Approximate values: calculated results with some random noise added.

Note that the approximate DFT-r2SCAN migration energy (Em) for three-dimensional transport for migration of the Cu interstitial in Si (Fd-3m, diamond-cubic, q=0, unpaired electrons: 1) (remark: At the lowest form or the saddle a carrier is only weakly bound, and spreads over much of the supercell) is 0.30 eV.
The predicted valence-band offset (bottom layer minus the top layer) for ZrNI on MoSi2N4 (remark: this method failed a lab check: barrier for holes), using approximate r2SCAN+rVV10 with HSE06 band edges, is -0.81 eV.
Using approximate DFT-r2SCAN, we find that the upper-bound estimate of the three-dimensional migration energy barrier for W migration by the interstitial mechanism in ZrO2 (P21/c, monoclinic, charge +2) is about 3.1 eV.
The migration energy (Em) for three-dimensional transport for Na migration by the interstitial mechanism in SiGe (F-43m, ordered zinc-blende, charge +1), according to approximate DFT-r2SCAN, is 1.1 eV.
Based on approximate DFT-HSE06, the energy of segregation from the germanium interior to the interface for H_i at the Ge/Si(110) heterointerface (areal density 1.59 × 10¹⁴ cm⁻²) is estimated at about 0.08 eV.
With approximate r2SCAN+rVV10 with HSE06 band edges, the valence-band offset (film minus the substrate) for a film of PbFCl-type NdSF(001) on hexagonal InN(10-10) (remark: 4f levels left out) is about 0.79 eV.
The short answer is that the approximate r2SCAN (Ansatz, unrelaxed, k points: 4) change in electron Schottky barrier height for substitutional As on Si site 1 (2 Ge and 2 Si neighbors) in layer 1 of the a-Ti0.50(Si,Ge)0.50/Si0.5Ge0.5 interface (sample 12) is -0.4 eV.
Result for In on Sn's site next to Y on Sn's site in alpha-SnO (P4/nmm), approximate DFT-HSE06 level, complex binding energy (neutral defects, > 0 is attractive): 1.02 eV.
Note on Te substituting for Ge or Si at the Ge/Si(110) heterointerface (areal density 0.8 × 10¹⁴ cm⁻²): energy of segregation from the silicon interior to the interface with approximate DFT-r2SCAN is about -0.08 eV.
This section concerns a Σ5(210) grain boundary in Mo with its roomy atom taken out and its tight atom taken out, whose grain boundary segregation energy per defect in approximate r2SCAN (VASP, on a learned potential's structure, cutoff ev: 450, mesh ang: 32, semicore: True) is -2.63 eV.
The predicted conduction-band offset (top layer minus the bottom layer) for BiOCl on ZrNCl, using approximate r2SCAN+rVV10 with HSE06 band edges, is about -0.51 eV.
In this work, the vacancy formation energy for vacancy-assisted diffusion of substitutional Mg on Ti sites in Ti (P6_3/mmc, hcp) at the approximate DFT-r2SCAN level is about 2.30 eV.
The value we adopt for the approximate DFT-HSE06 interfacial segregation energy relative to bulk AlAs of Sc in place of Al or Ga at the interface of AlAs on GaAs(001) (1.56×10¹⁴ per cm²) is 0.07 eV.
Within approximate DFT-r2SCAN, the vacancy formation energy for vacancy-assisted diffusion of substitutional W on Rh sites in Rh (Fm-3m, fcc) comes to about 1.82 eV.
The short answer is that the approximate HSE06 with spin–orbit coupling valence-band offset (first layer minus the second layer) for the Al0.625In0.375N/Ga0.8125In0.1875N interface (substrate: In0.1875Ga0.8125N(10−10)) (remark: this method failed a lab check: barrier for holes) is about -0.4 eV.
Approximate r2SCAN+rVV10 puts the unrelaxed interfacial cleavage energy for the Ti(10-10)–PdS2 monolayer interface (remark: the sheet didn't stay whole) at 7.59 J/m2.
Estimated valence-band offset (bottom layer minus the top layer) for the ZrNCl/phosphorene vdW heterojunction (remark: this method failed a lab check: barrier for holes) (approximate r2SCAN+rVV10 with HSE06 band edges): 1.85 eV.
Question: For the (K_Sn–Y_Sn) defect complex in α-SnO, what is the complex binding energy (neutral defects, > 0 is attractive) in approximate DFT-HSE06? Answer: 0.7 eV.
